Machine-learning estimates, not calculations

- tetragonal SrTiO3, Fe_Ti-Ge_Sr pair: ML-estimated HSE06 (remark: shallow levels aren't counted) transition level above valence band (+3/+2) 0.77 eV
- Hf0.5Zr0.5O2 in hafnia's polar orthorhombic form, with Hf and Zr in alternate (001) planes, first-neighbour pair formed by the C-on-O substitution and Ba occupying one Zr site: estimated HSE06 binding energy (positive if they attract) (between neutral defects) 4.88 eV